Mg5U3 (P4/mmm) by ML-DFT (r2SCAN) => bare Drude plasma energy 2.70 eV
CaSn5 (Immm) by ML-DFT (r2SCAN) => bare Drude plasma energy 6.43 eV
Sc3PtAl2 (P4/mmm) by ML-DFT (r2SCAN) => bare Drude plasma energy 3.60 eV
Nb2Cu (I4/mcm) by ML-DFT (r2SCAN) => bare Drude plasma energy 4.25 eV
Nd3Ni2La7 (Cmmm) by ML-DFT (r2SCAN) => bare Drude plasma energy 2.68 eV
Zr7V7Ga5Sn7C11 (Pm) by ML-DFT (r2SCAN) => bare Drude plasma energy 2.82 eV
Cs2K2Au (P4/mmm) by ML-DFT (r2SCAN) => bare Drude plasma energy 2.49 eV
Ba3Zn2Bi2As2Pt2 (Immm) by ML-r2SCAN+rVV10 => bare Drude plasma energy 3.04 eV
Sr2PtAs2 (C2/m) by ML-r2SCAN+rVV10 => bare Drude plasma energy 2.54 eV
TaNb2W (F-43m) by ML-DFT (r2SCAN) => bare Drude plasma energy 8.41 eV
La4Ni3Ag (Pmm2) by ML-DFT (r2SCAN) => bare Drude plasma energy 3.88 eV
PrRu2H2 (Fddd) by ML-DFT (r2SCAN) => bare Drude plasma energy 3.35 eV
Zr4Mo3Pt (Pmmm) by ML-DFT (r2SCAN) => bare Drude plasma energy 5.57 eV
Pd2Au8Sn (C2/m) by ML-DFT (r2SCAN) => bare Drude plasma energy 6.05 eV
Li5Sc2AsC19 (P-6m2) by ML-DFT (r2SCAN) => bare Drude plasma energy 4.33 eV
Co2Zn (P-3m1) by ML-DFT (r2SCAN) => bare Drude plasma energy 6.82 eV
La2Au2Ga (Cmmm) by ML-DFT (r2SCAN) => bare Drude plasma energy 4.06 eV
Mg5GeAs (P4/mmm) by ML-DFT (r2SCAN) => bare Drude plasma energy 4.87 eV
CuHf2Mo (P4/mmm) by ML-DFT (r2SCAN) => bare Drude plasma energy 5.11 eV
Hf2W3Mo2Zn (I-4) by ML-DFT (r2SCAN) => bare Drude plasma energy 3.27 eV
Mn3Pd4Ga (I4/mmm) by ML-DFT (r2SCAN) => bare Drude plasma energy 3.81 eV
BaPtCuGa2 (I4/mmm) by ML-DFT (r2SCAN) => bare Drude plasma energy 4.45 eV
Ca12Th3N10 (Cmmm) by ML-DFT (r2SCAN) => bare Drude plasma energy 1.66 eV
Nb2Al12Co3Pd3Rh3 (P-3m1) by ML-DFT (r2SCAN) => bare Drude plasma energy 3.44 eV
LiPt2Al (P21) by ML-DFT (r2SCAN) => bare Drude plasma energy 4.21 eV
Sc3NS2 (P-3m1) by ML-DFT (r2SCAN) => bare Drude plasma energy 4.67 eV
PdZrSn2 (R-3m) by ML-DFT (r2SCAN) => bare Drude plasma energy 3.88 eV
Ca2AlSi2 (Immm) by ML-DFT (r2SCAN) => bare Drude plasma energy 4.15 eV
GaIrAl5 (R3m) by ML-DFT (r2SCAN) => bare Drude plasma energy 5.15 eV
Ca4Ag3Al (Pmm2) by ML-DFT (r2SCAN) => bare Drude plasma energy 3.93 eV
Li2ScGa (Fm-3m) by ML-DFT (r2SCAN) => bare Drude plasma energy 2.25 eV
NiSrNdAg (R3m) by ML-r2SCAN+rVV10 => bare Drude plasma energy 3.20 eV